Estimates for ideal, clean interfaces

Within surrogate r2SCAN+rVV10, a film of trigonal tantalum hemicarbide (0001) on tetragonal manganese aluminum (001) is found to have a work per unit area to separate the interface into two free surfaces of 4.66 J m-2.
Within surrogate r2SCAN+rVV10, a film of orthorhombic Hf3AlN(001) on trigonal platinum diselenide (0001) is found to have a work per unit area to separate the interface into two free surfaces of 1.94 J m-2.
Within surrogate r2SCAN+rVV10, a film of cubic TmAu(110) on tetragonal tristrontium silicate (110) (remark: this method failed a lab check: work of separation) is found to have a work per unit area to separate the interface into two free surfaces of 1.36 J m-2.
Within surrogate r2SCAN+rVV10, a film of fcc aluminum(100) on tetragonal magnesium fluoride (101) (remark: this method failed a lab check: work of separation) is found to have a work per unit area to separate the interface into two free surfaces of 0.35 J m-2.
a film of orthorhombic molybdenum diphosphide (010) on rhombohedral PdCoO2(01-12) was studied in surrogate r2SCAN+rVV10, where its work per unit area to separate the interface into two free surfaces equals 1.3 J m-2.
a film of γ′-Cu3Al(021) on tetragonal Hf3Ge2(111) was studied in surrogate r2SCAN+rVV10, where its work per unit area to separate the interface into two free surfaces equals 3.02 J m-2.
a film of cubic zinc gallate (100) on tetragonal lead chlorofluoride (001) was studied in surrogate r2SCAN+rVV10, where its work per unit area to separate the interface into two free surfaces equals 0.93 J m-2.
Within surrogate r2SCAN+rVV10, I4/mcm RbN3(001) on I-42d CdGeAs2(101) is found to have a work per unit area to separate the interface into two free surfaces of 0.54 J m-2.
a film of hexagonal magnesium telluride (10-10) on orthorhombic Sr3GeO(010) was studied in surrogate r2SCAN+rVV10, where its work per unit area to separate the interface into two free surfaces equals 1.17 J m-2.
Within surrogate r2SCAN+rVV10, cerium(001) on a B-terminated magnesium diboride (10−14) substrate (remark: this method has passed no lab check, and failed one on pairs that react) is found to have a reversible work per unit area to separate the interface into two free surfaces of 2.65 J m-2.
a film of cubic niobium-germanium(111) on cubic thorium mononitride (111) was studied in surrogate r2SCAN+rVV10, where its work per unit area to separate the interface into two free surfaces equals 3.02 J m-2.
a film of D03 LaMg3(110) on rhombohedral lanthanum aluminate (11-20) was studied in surrogate r2SCAN+rVV10 (remark: this method failed a lab check: work of separation), where its work per unit area to separate the interface into two free surfaces equals 1.77 J m-2.